| Crystal | Functional | Remark | Valence band offset of the film with respect to the substrate [eV] |
|---|---|---|---|
| potassium hexachloroplatinate (111)/lead telluride (110) junction | ML-r2SCAN+rVV10 with HSE06 band edges | - | -2.5 |
| RbTmS2 (10-14)/barium tritelluride (100) junction | ML-r2SCAN+rVV10 with HSE06 band edges | 4f levels left out | -0.2 |
| Fm-3m Li2O(111) on P21 Te2O5(100), fit 3 | ML-r2SCAN+rVV10 with HSE06 band edges | - | 1.7 |
| Im-3 IrSb3(110) on P21/c Ba3As14(001) | ML-r2SCAN+rVV10 with HSE06 band edges | - | 1.1 |